{"formula": "Tb3Ti3Fe11O27", "sg": "P212121", "xc": "ML-r2SCAN+U and HSE06", "static dielectric constant": 24}
{"formula": "RbInTe2", "sg": "I4/mcm, #140", "xc": "ML-r2SCAN and r2SCAN+rVV10", "electronic permittivity": 6.4}